At the ML-r2SCAN+rVV10 with HSE06 band edges level, the trigonal ZrSe2(0001)/cubic Lu2O3(100) interface shows a valence offset (film less substrate) of 1.91 eV.
At the ML-r2SCAN+rVV10 with HSE06 band edges level, the cubic LiI(111)/rhombohedral Bi2Se3(0001) interface shows a valence offset (film less substrate) of 0.12 eV.